Approximate values: calculated results with some random noise added.

We consider selenium in copper at 800 K, for which the approximate DFT-r2SCAN GB segregation free energy is about -0.77 eV.
The predicted highest solute-jump saddle-point energy E_sp for B-vacancy-assisted migration of B-site In in zincblende boron nitride (F-43m, 3- charge state), using approximate DFT-r2SCAN, is about 0.84 eV.
Within approximate r²SCAN with HSE06 band edges, the φ_Bp for TaNi3 on AlN(10-10) (remark: this method failed its lab check) comes to 3.17 eV.
The approximate DFT-r2SCAN prediction for the energy change on moving the impurity from bulk germanium to the interface of O as an interstitial at the interface of GaAs on Ge(001) (1.55×10¹⁴ per cm²) (remark: a nearly equal site gives another shift) is about -0.15 eV.
With exchange and correlation described by approximate r²SCAN+rVV10 with HSE06 band edges, the VBO (LaN relative to La2SiO5) for the cubic LaN(100)/monoclinic La2SiO5(10-1) heterojunction is about 2.9 eV.
Our approximate DFT-r2SCAN estimate of the solute segregation energy at the strongest trapping site for silicon in tantalum at 650 K is -1.53 eV.
The approximate r²SCAN+rVV10 with HSE06 band edges result for the CBO (Bi4Te3 relative to AlSb) of the rhombohedral Bi4Te3(10-14)/B3 AlSb(111)B heterojunction is -0.7 eV.
Turning to La on Zr's site next to N on O's site in monoclinic ZrO2 (P21/c) (remark: the host may rearrange around La_Zr–N_O(+4)), the approximate DFT-HSE06 (4+/3+) level relative to the valence band maximum amounts to 0.9 eV.
In the approximate r²SCAN+rVV10 with HSE06 band edges description of PtSe2/SnS bilayer, the CBO (PtSe2 relative to SnS) is -1.2 eV.
